Surrogate-model predictions

With surrogate hybrid DFT (HSE06), we obtain for a copper–potassium defect pair (Cu_i–K_i) in HZO (HfZrO4) (space group Pc) (ordered alloy) a binding energy (positive if they attract) (between neutral defects) of 1.26 eV. With ML-hybrid DFT (HSE06), we obtain for a carbon–silicon defect pair (C_Al–Si_Al) in B3 aluminum arsenide a binding energy (positive if they attract) (Fermi level at mid-gap) of -0.28 eV. With estimated hybrid DFT (HSE06), we obtain for a boron–scandium defect pair (B_In–Sc_Ga) in IGZO (InGaZnO4) (space group P2/m) (ordered alloy) a binding energy (positive if they attract) (B_In(+1) + Sc_Ga(0) → B_In–Sc_Ga(+1)) of 0.32 eV. Calculations on a beryllium–titanium defect pair (Be_Hf–Ti_Hf) in o-hafnium oxide (space group Pca2_1) with surrogate hybrid DFT (HSE06) yield a binding energy (positive if they attract) (Be_Hf(0) + Ti_Hf(0) → Be_Hf–Ti_Hf(0)) of 0.55 eV. With ML-estimated hybrid DFT (HSE06), we obtain for a beryllium–iodine defect pair (Be_Al–I_N) in wurtzite aluminum nitride (space group P6_3mc) a binding energy (positive if they attract) (Be_Al(-1) + I_N(+2) → Be_Al–I_N(+1)) of 2.41 eV. Calculations on a gallium–gallium defect pair (Ga_C–Ga_Si) in 4H-silicon carbide with surrogate hybrid DFT (HSE06) yield a binding energy (positive if they attract) (Ga_C(+2) + Ga_Si(0) → Ga_C–Ga_Si(+2)) of 1.44 eV. Calculations on Be on Si's site next to interstitial N in α-quartz SiO2 (space group P3221) with ML-predicted hybrid DFT (HSE06) yield a binding energy (positive if they attract) (Be_Si(-2) + N_i(0) → Be_Si–N_i(-2)) of 0.51 eV. Calculations on Se on Si's site next to interstitial H in diamond cubic Si (space group Fd-3m) with ML-predicted hybrid DFT (HSE06) yield a binding energy (positive if they attract) (Se_Si(0) + H_i(+1) → Se_Si–H_i(+1)) of 1.77 eV. Calculations on a sulfur–oxygen defect pair (S_O–O_i) in monoclinic gallium oxide with ML-hybrid DFT (HSE06) yield a binding energy (positive if they attract) (S_O(0) + O_i(0) → S_O–O_i(0)) of 0.58 eV. With ML-hybrid DFT (HSE06), we obtain for a zirconium–vacancy defect pair (Zr_Be–v_Be) in alpha-beryllium oxide a binding energy (positive if they attract) (Zr_Be(+2) + v_Be(-1) → Zr_Be–v_Be(+1)) of 2.16 eV. Calculations on a carbon–copper defect pair (C_Al–Cu_i) in α-alumina with surrogate hybrid DFT (HSE06) yield a binding energy (positive if they attract) (between neutral defects) of 5.49 eV. Calculations on Hf on Ga's site next to In on Ga's site in wurtzite GaN (space group P63mc) with ML-estimated hybrid DFT (HSE06) yield a binding energy (positive if they attract) (Fermi level at mid-gap) of 0.02 eV. Calculations on an indium–sulfur defect pair (In_C–S_C) in cubic diamond (carbon) with ML-estimated hybrid DFT (HSE06) yield a binding energy (positive if they attract) (between neutral defects) of 3.8 eV. Calculations on a vacancy–lithium defect pair (v_O–Li_i) in rhombohedral lanthanum aluminate with ML-predicted hybrid DFT (HSE06) yield a binding energy (positive if they attract) (v_O(0) + Li_i(+1) → v_O–Li_i(+1)) of 0.77 eV. With ML-hybrid DFT (HSE06), we obtain for a phosphorus–oxygen defect pair (P_N–O_i) in β-silicon nitride a binding energy (positive if they attract) (P_N(0) + O_i(-2) → P_N–O_i(-2)) of 0.68 eV. Calculations on a magnesium–zirconium defect pair (Mg_Cu–Zr_Cu) in cuprous oxide (Cu2O) (space group Pn-3m) with ML-hybrid DFT (HSE06) yield a binding energy (positive if they attract) (Fermi level at the valence band's top) of -0.2 eV.